Estimates for ideal, clean interfaces

formula, theory, remark, work of separation [J m-2]
cubic Co₂FeSi(100) grown on orthorhombic Bi₂GeO₅(110), estimated r2SCAN+rVV10, this method failed a lab check: work of separation, 1.85
Cmcm ScSi(010) on P-4m2 Si3Ge(112) [diamond structure (110)], estimated r2SCAN+rVV10, this method failed a lab check: work of separation, 2.13
hexagonal V₂AlC(10-10) grown on tetragonal CdGeAs₂(110), estimated r2SCAN+rVV10, this method failed a lab check: work of separation, 1.3
cubic HfIr₃(111) grown on cubic ZrO₂(111), estimated r2SCAN+rVV10, this method failed a lab check: work of separation, 1.64
hexagonal NbSi₂(0001) grown on cubic Li(110), estimated r2SCAN+rVV10, -, 1.93
P4/mbm Mo3B2(201) on P4/mmm CuAu(101), estimated r2SCAN+rVV10, -, 3.5
W(110) on top of wurtzite-structured BeO(11−20), estimated r2SCAN+rVV10, this method failed a lab check: a work of adhesion's change between two substrates, 1.37
cubic Pd₁₃Te₃(100) grown on tetragonal PdS(001), estimated r2SCAN+rVV10, this method failed a lab check: work of separation, 2.26
Pm-3m YbIn(110) on Cmcm ZrSi2(010), estimated r2SCAN+rVV10, -, 2.37
cubic YH₂(111) grown on cubic CoGa(110), estimated r2SCAN+rVV10, -, 2.03
orthorhombic ScSi(010) grown on cubic Mo(110), estimated r2SCAN+rVV10, -, 3.33
orthorhombic ScSi(010) grown on orthorhombic Zr₃AlN(021), estimated r2SCAN+rVV10, -, 2.37
I41md NbP(001) on Fm-3m RbCl(100), estimated r2SCAN+rVV10, this method failed a lab check: work of separation, 0.53
cubic YB₁₂(110) grown on orthorhombic HfSi(001), estimated r2SCAN+rVV10, -, 2.9
tetragonal FePt(001) grown on trigonal Ag₂F(10-10), estimated r2SCAN+rVV10, -, 2.27
Ni(111) on top of MnP-structured PdSi(111), estimated r2SCAN+rVV10, "this method has passed no lab check, and failed one on pairs that react", 3.61